Calculated results with some random noise added

* HfO2 (Pca21), one Y atom in place of a host Hf atom next to Ta occupying one Hf site: approximate HSE06 (remark: some electrons of Ta_Hf–Y_Hf(-3) may be the host's own; some electrons of Ta_Hf–Y_Hf(-4) may be the host's own) -3/-4 level relative to the VBM 5.45 eV
* α-quartz SiO2, complex of a Hf atom occupying a Si site and N at an O site: approximate HSE06 thermodynamic +2/+1 level above the valence band 1.44 eV
* diamond cubic Si, Zn atom occupying a Si site beside Zn on the Si site: approximate HSE06 -1/-2 charge-state transition energy above the VBM 0.51 eV
* cubic diamond (C), single As atom replacing C and P occupying one C site side by side: approximate HSE06 (remark: As_C–P_C(0) has rearranged away from the named sites; the host may rearrange around As_C–P_C(0)) E(+2/0) − E_VBM 2.53 eV
* 4H-SiC, nearest-neighbor pair of a N atom at an interstitial site and a N interstitial: approximate HSE06 (remark: the host may rearrange around N_i–N_i(+2)) +2/0 level relative to the VBM 1.35 eV
* wurtzite GaN, one Zn atom in place of a host Ga atom next to the Ga monovacancy: approximate HSE06 (remark: Zn_Ga–v_Ga can rearrange into a lower defect) position of the -1/-2 level above the VBM 1.92 eV
* corundum (Al2O3), one Mg atom in place of a host Al atom next to a single Si atom replacing Al: approximate HSE06 (remark: some electrons of Mg_Al–Si_Al(-4) may be the host's own) E(-2/-4) − E_VBM 8.2 eV
* β-Ga2O3, Be_Ga-Fe_Ga pair: approximate HSE06 (0/-1) level measured from the valence band maximum 1.89 eV
* HfZrO4 (Pc), aluminum at a zirconium site paired with a silicon atom occupying a hafnium site, an ordered alloy: approximate HSE06 (remark: the host may rearrange around Al_Zr–Si_Hf(+1); the host may rearrange around Al_Zr–Si_Hf(+2)) thermodynamic charge transition level (+2/+1) from the valence band 1.32 eV
* zinc-blende GaP, P vacancy: approximate HSE06 (remark: v_P(-3) can rearrange into a lower defect; v_P can rearrange into a lower defect; a lower state of v_P(-3) may be missing) E(-1/-3) − E_VBM 2.16 eV
* wurtzite AlN, one Ge atom in place of a host Al atom adjacent to a single C atom replacing N: approximate HSE06 0/-2 level relative to the VBM 5.6 eV
* monoclinic ZrO2, Sc_Zr-Si_Zr complex: approximate HSE06 (remark: the host may rearrange around Sc_Zr–Si_Zr(+1); the host may rearrange around Sc_Zr–Si_Zr(+2)) transition level for +2/+1 relative to the VBM 0.01 eV
* α-quartz GeO2 (P3121), Mg in place of one Ge atom: approximate HSE06 (remark: the host may rearrange around Mg_Ge(0)) 0/-1 thermodynamic level (from VBM) 2.3 eV
* rutile SnO2 (P42/mnm), O vacancy paired with Ta substituting for Sn at nearest-neighbour distance: approximate HSE06 transition level above valence band (+3/+1) 1.55 eV
* bixbyite Y2O3, O vacancy with the O monovacancy as its nearest neighbour: approximate HSE06 position of the +1/0 level above the VBM 4.38 eV
* wurtzite ZnO (P63mc), lithium in place of one zinc atom: approximate HSE06 (remark: a level of Li_Zn(0) may be missing; Li_Zn probably holds its hole too weakly here) ε(0/-1) − E_V 0.5 eV